# Surrogate-model predictions for known or invented materials

Within ML-r2SCAN with HSE06 band edges, TiPt3 on AlSb(110) (remark: this method failed a lab check) is found to have an n-SBH of 1.0 eV.
Within ML-r2SCAN with HSE06 band edges, the VPd3–SiGe(110) interface (remark: this method failed a lab check) is found to have an n-SBH of 0.8 eV.
ScAg on ZnTe(110) was studied in ML-r2SCAN with HSE06 band edges (remark: this method failed a lab check), where its n-SBH equals 0.7 eV.
Within ML-r2SCAN with HSE06 band edges, ZrNi2Si2 on AlGaN2(10-10) (remark: this method failed a lab check) is found to have an n-SBH of 1.4 eV.
the La3In–GaN(000-1) interface was studied in ML-r2SCAN with HSE06 band edges (remark: this method failed a lab check), where its n-SBH equals 0.7 eV.
IrGa on c-BN(110) was studied in ML-r2SCAN with HSE06 band edges (remark: this method failed a lab check), where its n-SBH equals 2.9 eV.
Within ML-r2SCAN with HSE06 band edges, the ScGa3–GaAs(110) interface (remark: this method failed a lab check) is found to have an n-SBH of 0.5 eV.
the Ti3Pd5–GaN(000-1) interface was studied in ML-r2SCAN with HSE06 band edges (remark: this method failed a lab check), where its n-SBH equals 0.9 eV.
the TiC–Si(110) interface was studied in ML-r2SCAN with HSE06 band edges (remark: this method failed a lab check), where its n-SBH equals 0.4 eV.
the CoAl–O-terminated diamond(001) interface was studied in ML-r2SCAN with HSE06 band edges (remark: this method failed a lab check), where its n-SBH equals 3.4 eV.
Within ML-r2SCAN with HSE06 band edges, YPt2 on H-terminated diamond(001) (remark: this method failed a lab check) is found to have an n-SBH of 3.8 eV.
Within ML-r2SCAN with HSE06 band edges, AuPb3 on AlGaN2(0001) (remark: this method failed a lab check) is found to have an n-SBH of 1.5 eV.
Within ML-r2SCAN with HSE06 band edges, the Hf2Au–β-Ga2O3(010) interface (remark: this method failed a lab check) is found to have an n-SBH of 0.1 eV.
Ta2AlC on ZnO(0001) was studied in ML-r2SCAN with HSE06 band edges (remark: this method failed a lab check), where its n-SBH equals -0.6 eV.
the PtPb4–BP(001) interface was studied in ML-r2SCAN with HSE06 band edges (remark: this method failed a lab check), where its n-SBH equals 1.2 eV.
LaZn5 on AlGaSb2(110) was studied in ML-r2SCAN with HSE06 band edges (remark: this method failed a lab check), where its n-SBH equals 0.4 eV.
NiBi2 on BeTe(001) was studied in ML-r2SCAN with HSE06 band edges (remark: this method failed a lab check), where its n-SBH equals 1.9 eV.
Within ML-r2SCAN with HSE06 band edges, ScRu on SiGe(110) (remark: this method failed a lab check) is found to have an n-SBH of 0.6 eV.
Within ML-r2SCAN with HSE06 band edges, ZrNi3 on 6H-SiC(000-1) (remark: this method failed a lab check) is found to have an n-SBH of 1.1 eV.
Within ML-r2SCAN with HSE06 band edges, the SrSi–GaN(000-1) interface (remark: this method failed a lab check) is found to have an n-SBH of 1.3 eV.
Within ML-r2SCAN with HSE06 band edges, the TiCr2–GaAs(001) interface (remark: this method failed a lab check) is found to have an n-SBH of 0.6 eV.
Within ML-r2SCAN with HSE06 band edges, the ErPt2–CdS(000-1) interface (remark: this method failed a lab check; 4f levels left out) is found to have an n-SBH of 0.0 eV.
the ZrIr2–ZnO(0001) interface was studied in ML-r2SCAN with HSE06 band edges (remark: this method failed a lab check), where its n-SBH equals -0.7 eV.
the Y5Si3–O-terminated diamond(111) interface was studied in ML-r2SCAN with HSE06 band edges (remark: this method failed a lab check), where its n-SBH equals 3.9 eV.